IrTe2/monolayer GeS contact
functional: ML-r2SCAN+rVV10 with HSE06 band edges
remark: this method failed a lab check
electron Schottky barrier: 1.69 eV

ZnIn4As4S (R3m), As on S's site
functional: ML-HSE06
remark: further charges may be stable
ε(0/−) − E_v: 0.02 eV